Estimates, from a fitted model

For each compound: ML-estimated total thermal conductivity [W/(m K)]; ML-estimated Debye temperature θ_D [K]; ML-estimated highest phonon frequency [wavenumbers]
ScCuSe2 | 2.16 254 266
TiK2S3 | 1.40 253 450
K5Tb4Si4Se16F | 0.84 196 454
Mg(GaC)2 [P-3m1] | 10.1 536 620
Na2.7Li0.3SbO3 | 1.71 327 671
Mg2Ge0.91Si0.09 [#225] | 4.29 489 271
LuNd2Br9 | 0.57 156 196
Y0.94Sc0.06N | 8.4 598 375